Task: estimate the ML-r2SCAN result for crystalline Hf3TaN4 on amorphous HfO2 (remark: a learned potential made the glass).
Answer: work per unit area to separate the interface without relaxation 1.41 J m-2

Task: estimate the ML-r2SCAN result for crystalline RuAgN2 on amorphous SiO2 (remark: a learned potential made the glass).
Answer: work per unit area to separate the interface without relaxation 0.61 J m-2